# Estimates from a network trained on simulations for known or invented materials (not simulated directly)

ML-r²SCAN run on ScZrCo4 (space group F-43m) finished: formation energy with spin-orbit coupling = -0.24 eV/atom